Machine-learning estimates, not calculations

| Crystal | Method | Work of interfacial separation [J/m2] |
|---|---|---|
| MgPd (110)/CoSn (10-10) junction | ML-predicted r2SCAN+rVV10 | 2.36 |
| Ac (111)/Ir (100) junction | ML-predicted r2SCAN+rVV10 | 4.42 |
| body-centered cubic W (110)/RuO2 (101) junction | ML-predicted r2SCAN+rVV10 | 4.69 |
| La3TaO7 (001)/Cu3TaS4 (110) junction | ML-predicted r2SCAN+rVV10 | 0.95 |